Estimated by a model fitted to DFT

compound, space group, system, theory, result
cuprite Cu2O, -, Ta on the Cu site beside Ba substituting for Cu, surrogate HSE06, binding energy (Fermi level at mid-gap) -0.53 eV
cubic Sc2O3, Ia-3, B substituting for Sc as a nearest neighbour of one Cr atom in an interstitial position, estimated HSE06, complex binding energy with E_F at the conduction band's bottom 1.85 eV
diamond cubic Si, Fd-3m, Al_Si substitutional defect paired with one N atom in an interstitial position at nearest-neighbour distance, ML-predicted HSE06, E_B (neutral) 1.64 eV
C, Fd-3m, complex of one S atom in place of a host C atom and the Se-on-C substitution at nearest-neighbour separation, surrogate HSE06, binding energy for S_C(+1) + Se_C(0) → S_C–Se_C(+1) 1.48 eV
4H-SiC, P63mc, Zn on the Si sublattice next to the Si monovacancy, estimated HSE06, binding energy (positive if they attract) (Zn_Si(-2) + v_Si(0) → Zn_Si–v_Si(-2)) 0.04 eV
alpha-Ge, -, In_Ge-Zn_Ge complex, ML-estimated HSE06, binding energy (positive if they attract) (In_Ge(-1) + Zn_Ge(-2) + 2 h⁺ → In_Ge–Zn_Ge(-1)) 0.06 eV
wurtzite AlN, P63mc, nearest-neighbour pair of the N vacancy and Mn occupying one Al site, ML-estimated HSE06, charge-conserving binding energy for Mn_Al(-1) + v_N(0) → Mn_Al–v_N(-1) 1.42 eV
bixbyite In2O3, Ia-3, C at an O site next to interstitial O, ML-estimated HSE06, binding energy with pair and constituents neutral 3.83 eV